{"compound": "glassy Si–H (49 at.% Si and 51 at.% H, density 1.818 g/cm³)", "method": "ML-r2SCAN+rVV10", "remark": "a learned potential made the glass", "E-modulus [GPa]": 50}